| Crystal | Space group | Functional | Maximum sphere-projected spin moment [μB] |
|---|---|---|---|
| monoclinic Sr5Lu6CuSO14 | C2/c, no. 15 | ML-r2SCAN meta-GGA | 0.65 |
| monoclinic Be2NiAl2GeO8 | P21/m, no. 11 | ML-r2SCAN+U | 1.66 |
| NbNiB4 | P6/mmm | ML-r2SCAN meta-GGA | 0.50 |
| HfCr6Ge6 | Imm2 | ML-r2SCAN meta-GGA | 2.42 |
| rhombohedral MnPaO3 | R-3c, no. 167 | ML-r2SCAN+U | 4.08 |
| Cs2IrAsCl5 | Cmcm | ML-r2SCAN+rVV10 | 0.47 |
| tetragonal MnRh5Zn2 | I4/mmm, no. 139 | ML-r2SCAN meta-GGA | 3.64 |
| rhombohedral MnCo3O8 | R-3m, no. 166 | ML-r2SCAN+U+rVV10 | 2.60 |